Estimates, from a fitted model

Columns: ML-estimated band gap [eV]; ML-estimated high-frequency dielectric constant
K₂GeO₃ | 4.83 2.6
Li₂Zn₆S₄SnSe₅ | 2.53 5.3
BiScBa₂O₅ (space group Imma) | 3.14 4.5
Sn₂KCu₃O₆ | 2.13 4.2
Ba₂TbNbO₅.₉₈S₀.₀₂ | 3.63 4.5
Bi₃In₄S₃O₇ | 1.90 6.9
Mg₃Rb₉PN₄ | 1.06 4.6
CsTmHgSe3 | 2.46 5.8
Cs2Ga2GeO6 | 4.84 2.9
BiKRb₂Cl₆ | 3.28 3.0
Sb₂S₀.₀₄Se₂.₉₆ | 1.15 16
SnCdBaSeO₅ | 3.19 3.7
BCu₂FeO₅ | 2.10 4.8
YTePbO | 1.18 10
Zr2BiClO5 | 3.24 4.9
Al₀.₇₅Fe₀.₂₅ | 0.28 21
CuGa3P2Se2 | 1.76 8
Sn₃CaCe₂Te₃Se₁₆ | 1.12 10
Ba2Sb2S3O2 (space group P21/c) | 2.44 5.9
Zn₁.₀₂Cd₀.₀₅Ga₁.₉₄O₄ | 4.30 3.6
Bi₁.₅Te₀.₅SeI₂O₁₁ | 3.40 4.6
NiTa₂Sr₃O₉ | 3.94 4.2
Ga₁.₈Cu₀.₄₅Se₂.₅₅ | 1.76 7.2
FeGeTe3 | 0.44 14